Estimated by a model fitted to DFT

Calculations on Pbcn rhodium(III) sulfide (001) deposited on Fm-3m rubidium oxide (110) with ML-predicted r²SCAN+rVV10 yield an interface separation energy of 1.39 J m-2.

Calculations on Fm-3m potassium hexachloroplatinate (100) deposited on P-31m lithium hexafluorozirconate (10-10) with ML-predicted r²SCAN+rVV10 yield an interface separation energy of 0.22 J m-2.

With ML-predicted r²SCAN+rVV10, we obtain for R-3m RbErS2(10-14) deposited on P63/mmc SrAgP(0001) an interface separation energy of 0.89 J m-2.

Calculations on P63/mmc Mo2GaC(0001) deposited on P63/mmc Pt2B(0001) with ML-predicted r²SCAN+rVV10 yield an interface separation energy of 5.43 J m-2.

With ML-predicted r²SCAN+rVV10, we obtain for Pnma platinum silicide (011) deposited on Pbcm lead(II) oxide (100) (remark: this method failed a lab check: work of separation) an interface separation energy of 0.49 J m-2.

With ML-predicted r²SCAN+rVV10, we obtain for P63/mmc Ti2GaN(0001) deposited on P3121 aluminum arsenate (0001) (remark: this method failed a lab check: work of separation) an interface separation energy of 4.77 J m-2.

Calculations on P63/mmc Ti2InN(0001) deposited on C2/c CaGa4O7(100) with ML-predicted r²SCAN+rVV10 (remark: this method failed a lab check: work of separation) yield an interface separation energy of 3.74 J m-2.

With ML-predicted r²SCAN+rVV10, we obtain for Im-3m sodium(110) deposited on P-4m2 InGaP2(001) [zincblende (100)] (remark: this method failed a lab check: work of separation) an interface separation energy of 1.06 J m-2.

Calculations on Pnnm OsAs2(010) deposited on F-43m gallium phosphide (100) with ML-predicted r²SCAN+rVV10 yield an interface separation energy of 1.63 J m-2.

Calculations on I4/mmm Ca4As2O(001) on R-3 CrBr3(0001) with ML-predicted r²SCAN+rVV10 yield an interface separation energy of 0.35 J m-2.

Calculations on Fd-3m LiGa(111) deposited on P63/mmc technetium(0001) with ML-predicted r²SCAN+rVV10 yield an interface separation energy of 2.16 J m-2.

With ML-predicted r²SCAN+rVV10, we obtain for gallium(010) on C49-structured titanium disilicide (001) (remark: this method has passed no lab check, and failed one on pairs that react) a work of interfacial separation per unit area of 1.93 J m-2.